Learned estimates of DFT results for possibly hypothetical materials.

compound & theory & remark & energy of formation (E_form) [eV/atom] \\
\hline
amorphous Np27Ga8Te42Se23 & ML-r²SCAN+D3 & a learned potential made the glass & -0.80 \\
melt-quenched amorphous Si₀.₄₄Y₀.₃₁La₀.₂₅O₁.₇₂ & ML-r²SCAN & a learned potential made the glass & -3.43 \\
melt-quenched amorphous silicon lanthanum oxynitride (La/(Si+La) = 0.34, N/(N+O) = 0.17) & ML-r²SCAN & a learned potential made the glass & -2.86 \\
melt-quenched amorphous germanium aluminum scandium oxynitride (Al/(Ge+Al+Sc) = 0.29, Sc/(Ge+Al+Sc) = 0.04, N/(N+O) = 0.4) & ML-r²SCAN & a learned potential made the glass & -1.76 \\
melt-quenched amorphous As₀.₃₅S₀.₃₃Ge₀.₂₁Se₀.₁₁ & ML-r²SCAN+D3 & a learned potential made the glass & -0.09 \\
melt-quenched amorphous Al₀.₃₇Y₀.₃₆Si₀.₂₇O₁.₆₄ & ML-r²SCAN & a learned potential made the glass & -3.34 \\
melt-quenched amorphous S₀.₅₂Ge₀.₂₇Al₀.₂₁ & ML-r²SCAN+D3 & a learned potential made the glass & -0.67 \\
melt-quenched amorphous aluminum silicon oxynitride (Si/(Al+Si) = 0.36, N/(N+O) = 0.24) & ML-r²SCAN & a learned potential made the glass & -2.54 \\